Output of a DFT surrogate:

a-SiO₂/a-HfO₂ interface with Ba–Ti oxide interlayer (cation ratio 75:25)
functional: ML-r2SCAN
remark: a learned potential made the glass; this method failed a lab check; the HfO2 is largely crystalline
ΔVt: -1.120 V

a-SiO₂/a-HfO₂ interface with Ce–Po oxide interlayer (cation ratio 50:50)
functional: ML-r2SCAN
remark: a learned potential made the glass; this method failed a lab check; the HfO2 is largely crystalline
ΔVt: -0.709 V

a-SiO₂/a-HfO₂ interface with Nd–Y oxide interlayer (cation ratio 75:25)
functional: ML-r2SCAN
remark: a learned potential made the glass; this method failed a lab check; the HfO2 is largely crystalline
ΔVt: -0.545 V

a-SiO₂/a-HfO₂ interface with Sr–P oxide interlayer (cation ratio 75:25)
functional: ML-r2SCAN
remark: a learned potential made the glass; this method failed a lab check; the HfO2 is largely crystalline
ΔVt: -0.944 V

a-SiO₂/a-HfO₂ interface with Ra–Sm oxide interlayer (cation ratio 75:25)
functional: ML-r2SCAN
remark: a learned potential made the glass; this method failed a lab check; the HfO2 is largely crystalline
ΔVt: -0.976 V

a-SiO₂/a-HfO₂ interface with U–Ga oxide interlayer (cation ratio 75:25)
functional: ML-r2SCAN
remark: a learned potential made the glass; this method failed a lab check; the HfO2 is largely crystalline
ΔVt: -0.130 V

amorphous SiO2/HfO2 with an oxide layer of 75% Eu and 25% Ga
functional: ML-r2SCAN
remark: a learned potential made the glass; this method failed a lab check; the HfO2 is largely crystalline
ΔVt: -0.326 V

amorphous SiO₂/HfO₂ with a mixed-oxide dipole layer (50% Ce, 50% Nb, 10.9×10¹⁴ cations/cm²)
functional: ML-r2SCAN
remark: a learned potential made the glass; this method failed a lab check; the HfO2 is largely crystalline
ΔVt: -0.437 V

amorphous SiO2/HfO2 with an oxide layer of Zr, at 10.9×10¹⁴ cations/cm²
functional: ML-r2SCAN
remark: a learned potential made the glass; this method failed a lab check; the HfO2 is largely crystalline
ΔVt: -0.091 V

a-SiO₂/a-HfO₂ interface with Po–B oxide interlayer (cation ratio 50:50)
functional: ML-r2SCAN
remark: a learned potential made the glass; this method failed a lab check; the HfO2 is largely crystalline
ΔVt: -0.871 V

a-SiO₂/a-HfO₂ interface with Sn–Li oxide interlayer (cation ratio 75:25)
functional: ML-r2SCAN
remark: a learned potential made the glass; this method failed a lab check; the HfO2 is largely crystalline
ΔVt: -0.269 V

amorphous SiO2/HfO2 with an oxide layer of 75% Li and 25% Nb
functional: ML-r2SCAN
remark: a learned potential made the glass; this method failed a lab check; the HfO2 is largely crystalline
ΔVt: -0.805 V

a-SiO₂/a-HfO₂ interface with Pb–Ti oxide interlayer (cation ratio 50:50)
functional: ML-r2SCAN
remark: a learned potential made the glass; this method failed a lab check; the HfO2 is largely crystalline
ΔVt: -0.487 V

a-SiO₂/a-HfO₂ interface with Sc–Y oxide interlayer (cation ratio 75:25)
functional: ML-r2SCAN
remark: a learned potential made the glass; this method failed a lab check; the HfO2 is largely crystalline
ΔVt: -0.188 V

amorphous SiO2/HfO2 with an oxide layer of 75% Dy and 25% Ta
functional: ML-r2SCAN
remark: a learned potential made the glass; this method failed a lab check; the HfO2 is largely crystalline
ΔVt: -0.268 V

amorphous SiO2/HfO2 with an oxide layer of 50% Ac and 50% Zr
functional: ML-r2SCAN
remark: a learned potential made the glass; this method failed a lab check; the HfO2 is largely crystalline
ΔVt: -0.408 V

a-SiO₂/a-HfO₂ interface with Mg–W oxide interlayer (cation ratio 75:25)
functional: ML-r2SCAN
remark: a learned potential made the glass; this method failed a lab check; the HfO2 is largely crystalline
ΔVt: -0.258 V

a-SiO₂/a-HfO₂ interface with La–B oxide interlayer (cation ratio 75:25)
functional: ML-r2SCAN
remark: a learned potential made the glass; this method failed a lab check; the HfO2 is largely crystalline
ΔVt: -0.548 V

a-SiO₂/a-HfO₂ interface with Sc–Pb oxide interlayer (cation ratio 75:25)
functional: ML-r2SCAN
remark: a learned potential made the glass; this method failed a lab check; the HfO2 is largely crystalline
ΔVt: -0.342 V

a-SiO₂/a-HfO₂ interface with Po–Y oxide interlayer (cation ratio 50:50)
functional: ML-r2SCAN
remark: a learned potential made the glass; this method failed a lab check; the HfO2 is largely crystalline
ΔVt: -0.736 V

a-SiO₂/a-HfO₂ interface with Ho–Ti oxide interlayer (cation ratio 75:25)
functional: ML-r2SCAN
remark: a learned potential made the glass; this method failed a lab check; the HfO2 is largely crystalline
ΔVt: -0.246 V

a-SiO₂/a-HfO₂ interface with Ce–Ti oxide interlayer (cation ratio 50:50)
functional: ML-r2SCAN
remark: a learned potential made the glass; this method failed a lab check; the HfO2 is largely crystalline
ΔVt: -0.388 V

a-SiO₂/a-HfO₂ interface with Gd–In oxide interlayer (cation ratio 75:25)
functional: ML-r2SCAN
remark: a learned potential made the glass; this method failed a lab check; the HfO2 is largely crystalline
ΔVt: -0.368 V

amorphous SiO₂/HfO₂ with a dipole layer of Sn oxide
functional: ML-r2SCAN
remark: a learned potential made the glass; this method failed a lab check; the HfO2 is largely crystalline
ΔVt: -0.016 V